Estimated by a model fitted to DFT

compound  symmetry  system  method  result
silicon  -  P_Si-Pd_Si  ML-estimated HSE06  Eb (energy cost of separating the pair) for Fermi energy at mid-gap 0.56 eV
monoclinic ZrO2  P21/c  vacancy of O next to a vacancy of Zr  estimated HSE06  Eb (energy cost of separating the pair) for Fermi level at the host's own trapped hole's level 1.03 eV